These calculated values have been blurred a little, so none is exact

When the Cl_C-Sc_Si pair in 4H-SiC is calculated with approximate HSE06, the binding energy (positive if they attract) (Cl_C(0) + Sc_Si(-1) → Cl_C–Sc_Si(-1)) is 0.43 eV. We ran approximate HSE06 on yttrium at a zirconium site next to a vacant oxygen site in Hf0.5Zr0.5O2 in hafnia's polar orthorhombic form, with Hf and Zr in alternate (001) planes and found that its binding energy of the pair in charge state 0 is 0.53 eV. We ran approximate HSE06 on the nearest-neighbour pair of Zr occupying one Hf site and a single Mg atom replacing Hf in polar orthorhombic HfO2 and found that its binding energy for E_F pinned at mid-gap is 0.06 eV. We ran approximate HSE06 on a nearest-neighbor pair of oxygen in place of one sulfur atom and fluorine substituting for sulfur in molybdenite (MoS2) [P63/mmc] and found that its binding energy (positive if they attract) (F_S(0) + O_S(0) → F_S–O_S(0)) is 0.48 eV. We ran approximate HSE06 on the nearest-neighbour configuration of the Ge_Al substitutional defect and Zn substituting for Al in α-Al2O3 [R-3c] and found that its complex binding energy, Ge_Al(+1) + Zn_Al(0) → Ge_Al–Zn_Al(+1) is 0.02 eV. We ran approximate HSE06 on one Zr atom in place of a host Si atom with a single Zr atom replacing Si as its nearest neighbour in quartz (SiO2) [P3221] and found that its complex binding energy, Zr_Si(0) + Zr_Si(0) + h⁺ → Zr_Si–Zr_Si(+1) is 0.24 eV. When Ge at a Ga site paired with Li on the Ga site in wurtzite GaN [P63mc] is calculated with approximate HSE06, the 0/-1 level, VBM-referenced is 0.31 eV. We ran approximate HSE06 on the Se-on-Si substitution paired with interstitial F at nearest-neighbour distance in silicon and found that its transition level above valence band (+1/0) is 1.31 eV. We ran approximate HSE06 on the nearest-neighbour configuration of F on the O sublattice and Zr at a site normally held by La in hexagonal La2O3 and found that its +2/+1 thermodynamic level (from VBM) is 4.33 eV. When interstitial F next to Al substituting for Zr in monoclinic ZrO2 [P21/c] is calculated with approximate HSE06 (remark: Al_Zr–F_i(0) can rearrange into a lower defect; Al_Zr–F_i can rearrange into a lower defect), the transition level above valence band (0/-2) is 1.67 eV. We ran approximate HSE06 on a magnesium vacancy beside a F_O substitution in rock-salt MgO and found that its pair binding energy (F_O(+1) + v_Mg(+1) → F_O–v_Mg(+2)) is 0.33 eV. We ran approximate HSE06 on the Ga vacancy beside Sn on the In site in InGaZnO4 [P2/m] (an ordered alloy) (remark: the host may rearrange around Sn_In–v_Ga(+1); the host may rearrange around v_Ga(0); v_Ga can rearrange into a lower defect) and found that its binding energy (positive if they attract) (Sn_In(+1) + v_Ga(0) → Sn_In–v_Ga(+1)) is 0.04 eV. We ran approximate HSE06 on P on Si's site next to interstitial H in HfSiO4 [I41/amd] and found that its binding energy with pair and constituents neutral is 3.67 eV. When the Ti_Si-V_Si pair in β-Si3N4 is calculated with approximate HSE06 (remark: the host may rearrange around Ti_Si–v_Si(-2); Ti_Si–v_Si(-4) may not be converged; Ti_Si–v_Si can rearrange into a lower defect), the -2/-4 charge-state transition energy above the VBM is 2.79 eV. When the nearest-neighbour pair of Li substituting for Ga and the Ti-on-Ga substitution in β-Ga2O3 is calculated with approximate HSE06, the binding energy (attraction positive) for Li_Ga(0) + Ti_Ga(+1) → Li_Ga–Ti_Ga(+1) is 0.46 eV. We ran approximate HSE06 on a nearest-neighbor pair of scandium replacing an aluminum atom and calcium replacing an aluminum atom in wurtzite AlN and found that its binding energy of the complex formed via Ca_Al(0) + Sc_Al(0) → Ca_Al–Sc_Al(0) is 0.03 eV.